Machine-learning estimates for materials that may not exist:

Within ML-r2SCAN+rVV10 with HSE06 band edges, the Y2BiO2 (101)/zinc-blende BN (100) interface (remark: this method failed a lab check) is found to have an electron Schottky barrier of 3.2 eV.
Within ML-r2SCAN+rVV10 with HSE06 band edges, the Sb2Te (0001)/ZrSiO4 (110) interface (remark: this method failed a lab check) is found to have an electron Schottky barrier of 1.7 eV.
Within ML-r2SCAN+rVV10 with HSE06 band edges, the Nb2C (100)/NbO2 (100) interface (remark: this method failed a lab check) is found to have an electron Schottky barrier of 0.4 eV.
Within ML-r2SCAN+rVV10 with HSE06 band edges, the CoSi2 (111)/InGaSb2 (100) [zincblende (110)] interface (remark: this method failed a lab check) is found to have an electron Schottky barrier of -0.1 eV.
Fm-3m LaBi(100) on Fm-3m ZrO2(111) was studied in ML-r2SCAN+rVV10 with HSE06 band edges (remark: this method failed a lab check), where its electron Schottky barrier equals 0.7 eV.
Within ML-r2SCAN+rVV10 with HSE06 band edges, the Ni3Sn4 (100)/BaSiO3 (001) interface (remark: this method failed a lab check) is found to have an electron Schottky barrier of 2.2 eV.
Within ML-r2SCAN+rVV10 with HSE06 band edges, the Fe3C (010)/cubic GaN (110) interface (remark: this method failed a lab check) is found to have an electron Schottky barrier of 0.9 eV.
the Nb2GaC (0001)/rhombohedral InSe (0001) interface was studied in ML-r2SCAN+rVV10 with HSE06 band edges (remark: this method failed a lab check), where its electron Schottky barrier equals 0.6 eV.
Within ML-r2SCAN+rVV10 with HSE06 band edges, the Ni3S2 (10-11)/SiC2N4 (100) interface (remark: this method failed a lab check) is found to have an electron Schottky barrier of 3.5 eV.
Within ML-r2SCAN+rVV10 with HSE06 band edges, I41/amd YSi2(001) on F-43m GaN(110) (remark: this method failed a lab check) is found to have an electron Schottky barrier of 0.6 eV.
the Pt (110)/InF3 (10-11) interface was studied in ML-r2SCAN+rVV10 with HSE06 band edges (remark: this method failed a lab check), where its electron Schottky barrier equals 1.8 eV.
Within ML-r2SCAN+rVV10 with HSE06 band edges, Pnma Ru2Si(001) on P6322 CaTa4O11(11-22) (remark: this method failed a lab check) is found to have an electron Schottky barrier of 1.3 eV.
the Ni2Si (001)/NaBr (100) interface was studied in ML-r2SCAN+rVV10 with HSE06 band edges (remark: this method failed a lab check), where its electron Schottky barrier equals 2.0 eV.
Cmcm CaAg(001) on R-3 Te4O9(0001) was studied in ML-r2SCAN+rVV10 with HSE06 band edges (remark: this method failed a lab check), where its electron Schottky barrier equals 0.3 eV.
Within ML-r2SCAN+rVV10 with HSE06 band edges, the TaO2 (110)/GeS2 (001) interface (remark: this method failed a lab check) is found to have an electron Schottky barrier of 1.1 eV.
Pm-3n Mo3Ge(100) on P41212 GeO2(001) was studied in ML-r2SCAN+rVV10 with HSE06 band edges (remark: this method failed a lab check), where its electron Schottky barrier equals 1.3 eV.
Within ML-r2SCAN+rVV10 with HSE06 band edges, Fm-3m Ag(100) on I4/mmm Th2N2Te(103) (remark: this method failed a lab check) is found to have an electron Schottky barrier of 1.1 eV.
Within ML-r2SCAN+rVV10 with HSE06 band edges, the Y2C (10-14)/BaMg2As2 (0001) interface (remark: this method failed a lab check) is found to have an electron Schottky barrier of 0.2 eV.
Within ML-r2SCAN+rVV10 with HSE06 band edges, P42/mnm RuO2(101) on P63mc InN(11-20) (remark: this method failed a lab check) is found to have an electron Schottky barrier of -0.6 eV.
Im-3m Li(110) on I-42d MgSiAs2(110) was studied in ML-r2SCAN+rVV10 with HSE06 band edges (remark: this method failed a lab check), where its electron Schottky barrier equals 0.4 eV.
the InTe (111)/LaRhO3 (100) interface was studied in ML-r2SCAN+rVV10 with HSE06 band edges (remark: this method failed a lab check), where its electron Schottky barrier equals 0.9 eV.
the WN (10-10)/InGa3N4 (010) [wurtzite (11-20)] interface was studied in ML-r2SCAN+rVV10 with HSE06 band edges (remark: this method failed a lab check), where its electron Schottky barrier equals 0.1 eV.
the Fe3Al2Si4 (010)/Sr4P2O (001) interface was studied in ML-r2SCAN+rVV10 with HSE06 band edges (remark: this method failed a lab check), where its electron Schottky barrier equals 0.3 eV.
Within ML-r2SCAN+rVV10 with HSE06 band edges, the hexagonal NbN (10-11)/SrSnO3 (001) interface (remark: this method failed a lab check) is found to have an electron Schottky barrier of -0.2 eV.
the NbTe2 (20-1)/La4Ti3O12 (0001) interface was studied in ML-r2SCAN+rVV10 with HSE06 band edges (remark: this method failed a lab check), where its electron Schottky barrier equals 3.2 eV.
Within ML-r2SCAN+rVV10 with HSE06 band edges, the ThN (100)/CuAlTe2 (001) interface (remark: this method failed a lab check) is found to have an electron Schottky barrier of 1.4 eV.
Within ML-r2SCAN+rVV10 with HSE06 band edges, the Ni3Sn4 (20-1)/NaNO3 (10-14) interface, fit 2 (remark: this method failed a lab check) is found to have an electron Schottky barrier of 1.2 eV.
the RuAl (111)/Si (111) interface was studied in ML-r2SCAN+rVV10 with HSE06 band edges (remark: this method failed a lab check), where its electron Schottky barrier equals 0.4 eV.
P213 CoSi(100) on P21 HfZrO4(001) [ferroelectric hafnia (100)] was studied in ML-r2SCAN+rVV10 with HSE06 band edges (remark: this method failed a lab check), where its electron Schottky barrier equals 1.6 eV.
the Ag (100)/hexagonal BN (0001) interface was studied in ML-r2SCAN+rVV10 with HSE06 band edges (remark: this method failed a lab check), where its electron Schottky barrier equals 2.3 eV.
the ZrGe2 (010)/AlInP2 (100) [zincblende (110)] interface was studied in ML-r2SCAN+rVV10 with HSE06 band edges (remark: this method failed a lab check), where its electron Schottky barrier equals 1.1 eV.
Within ML-r2SCAN+rVV10 with HSE06 band edges, the ZrSi2 (001)/CuGaSe2 (101) interface (remark: this method failed a lab check) is found to have an electron Schottky barrier of 0.5 eV.